These calculated values have been blurred a little, so none is exact.

The entry for a pair made of a carbon dopant on an oxygen site and a titanium dopant on a hafnium site in m-HfO2 (remark: C_O–Ti_Hf(+6) may not be converged) records the approximate DFT-HSE06 metastable charge-state transition level (5+/6+) referenced to the VBM as 2.4 eV.
Within the approximate PBE0 approximation, the metastable charge-state transition level (2−/−) referenced to the VBM for a pair made of a nitrogen dopant on an oxygen site and a tungsten dopant on a hafnium site in ordered Hf0.5Zr0.5O2 (Pc, No. 7, ordered mixed crystal) (remark: a level of N_O–W_Hf may be missing) takes the value about 5.9 eV.
For a pair made of a nitrogen dopant on an oxygen site and a hydrogen interstitial in bixbyite Sc2O3 (remark: N_O–H_i(+5) may not be converged), we find the approximate DFT-HSE06 metastable charge-state transition level (4+/5+) referenced to the VBM to be about 1.82 eV.
For the metastable charge-state transition level (2+/3+) referenced to the VBM for a pair made of an oxygen vacancy and a hydrogen interstitial in cubic Y2O3, the approximate DFT-r2SCAN value is 2.51 eV.
What does approximate DFT-r2SCAN give for the metastable charge-state transition level (2+/3+) referenced to the VBM of C on O's site in hexagonal La2O3 (P-3m1) (remark: the host may rearrange around C_O(+2))? about 1.66 eV.
When a nitrogen dopant on an oxygen site in beta-Ga2O3 (C2/m, No. 12) is treated with approximate PBE0, the metastable charge-state transition level (3+/4+) referenced to the VBM is 1.63 eV.
System: a pair made of a silicon dopant on an aluminum site and a native oxygen interstitial in corundum (Al2O3); functional: approximate DFT-r2SCAN; metastable charge-state transition level (0/+) referenced to the VBM: about 3.43 eV.
Approximate DFT-HSE06 | a pair made of an oxygen dopant on a nitrogen site and a hydrogen interstitial in wurtzite GaN | metastable charge-state transition level (0/+) referenced to the VBM | 1.73 eV
For the metastable charge-state transition level (6−/5−) referenced to the VBM for a pair made of a titanium dopant on a hafnium site and a hydrogen interstitial in HfO2 (Pca21, No. 29) (remark: some electrons of Ti_Hf–H_i(-6) may be the host's own; Ti_Hf–H_i(-6) may not be converged), the approximate DFT-HSE06 value is 5.5 eV.
The approximate DFT-HSE06 value of the metastable charge-state transition level (0/+) referenced to the VBM for a vacancy of S next to a vacancy of Zn in zinc-blende ZnS (F-43m) is -0.1 eV.
Here the metastable charge-state transition level (0/+) referenced to the VBM for a pair made of a nitrogen dopant on a carbon site and an oxygen interstitial in 4H-SiC is given by approximate DFT-HSE06 as about 2.69 eV.
Approximate DFT-HSE06 predicts the metastable charge-state transition level (2−/−) referenced to the VBM for a pair made of a lanthanum dopant on a hafnium site and a lanthanum dopant on a hafnium site in ordered Hf0.5Zr0.5O2 (Pc, No. 7, ordered mixed crystal) (remark: La_Hf–La_Hf(-2) can rearrange into a lower defect; La_Hf–La_Hf can rearrange into a lower defect) to be 1.22 eV.
With approximate DFT-HSE06, the metastable charge-state transition level (3−/2−) referenced to the VBM for a pair made of a zinc dopant on a gallium site and a gallium vacancy in β-Ga2O3 (C2/m, No. 12) (remark: Zn_Ga–v_Ga(-3) may not be converged; Zn_Ga–v_Ga can rearrange into a lower defect) is 2.3 eV.
The entry for La on Zr's site next to interstitial H in monoclinic ZrO2 (P21/c) records the approximate DFT-HSE06 metastable charge-state transition level (2−/−) referenced to the VBM as about 3.3 eV.
System: a pair made of a hydrogen interstitial and a native oxygen interstitial in monoclinic ZrO2 (P21/c, No. 14); functional: approximate DFT-HSE06; metastable charge-state transition level (−/0) referenced to the VBM: 0.80 eV.
Within approximate DFT-HSE06, the metastable charge-state transition level (−/0) referenced to the VBM for a pair made of a titanium vacancy and a hydrogen interstitial in anatase TiO2 (I41/amd, No. 141) (remark: the host may rearrange around v_Ti–H_i(0)) comes to 2.0 eV.
The metastable charge-state transition level (+/2+) referenced to the VBM that approximate DFT-HSE06 assigns to a pair made of an oxygen vacancy and a silicon vacancy in sinoite (Si2N2O) (remark: the host may rearrange around v_O–v_Si(+2); a lower state of v_O–v_Si(+2) may be missing) is 2.63 eV.
The metastable charge-state transition level (3+/4+) referenced to the VBM obtained with approximate DFT-HSE06 for a pair made of an aluminum dopant on a silicon site and silicon on the nitrogen site in beta-Si3N4 (remark: Al_Si–Si_N(+4) may not be converged) is 0.40 eV.
